Machine-learning estimates, not calculations

- P63/mmc Ti3AlC2(0001) on C2/c CaAl4O7(11-1): ML-r2SCAN+rVV10 (remark: this method failed a lab check: work of separation) work of separation 2.82 J/m²
- P63/mmc Hf3Al3C5(0001) on Fd-3m PrPt2(111): ML-r2SCAN+rVV10 work of separation 3.37 J/m²
- Cmcm ZrSi2(001) on P-3m1 SrMg2N2(10-11): ML-r2SCAN+rVV10 (remark: this method failed a lab check: work of separation) work of separation 1.68 J/m²
- L12 ScRh3(100)/B1 LiF(100) interface: ML-r2SCAN+rVV10 (remark: this method failed a lab check: work of separation) work of separation 0.85 J/m²
- Al(111) on La2SiO5(−101) (X1 oxyorthosilicate structure): ML-r2SCAN+rVV10 (remark: this method failed a lab check: a work of adhesion's change between two substrates) work of separation 1.04 J/m²
- hexagonal BN(0001)/cubic RbF(100) interface: ML-r2SCAN+rVV10 work of separation 0.26 J/m²
- hexagonal Be(0001)/cubic SrTl(111) interface: ML-r2SCAN+rVV10 work of separation 1.75 J/m²
- cubic V3Si(110)/face-centered cubic Rh(110) interface: ML-r2SCAN+rVV10 work of separation 6.77 J/m²
- tetragonal Co2B(110)/polar orthorhombic ZrO2(100) interface: ML-r2SCAN+rVV10 (remark: this method failed a lab check: work of separation) work of separation 2.28 J/m²
- cubic NiMnSb(110)/hexagonal MgB2(10-10) interface: ML-r2SCAN+rVV10 work of separation 2.9 J/m²
- Pbcn W2C(101) on Cmcm CaAg(010): ML-r2SCAN+rVV10 work of separation 2.66 J/m²
- P21/c MoO2(010) on P4/mcc NbTe4(111): ML-r2SCAN+rVV10 work of separation 0.59 J/m²
- Pnma PbBr2(001) on P-3m1 CaMg2N2(0001): ML-r2SCAN+rVV10 work of separation 0.56 J/m²
- tetragonal Nb4O5(100)/tetragonal Ti5Si4(101) interface: ML-r2SCAN+rVV10 work of separation 3.55 J/m²
- face-centered cubic Pd(111)/triclinic Ca2V2O7(001) interface: ML-r2SCAN+rVV10 (remark: this method failed a lab check: work of separation) work of separation 0.98 J/m²
- P63/mmc Nb2GaC(0001) on P4/mmm MnIr(110): ML-r2SCAN+rVV10 work of separation 5.22 J/m²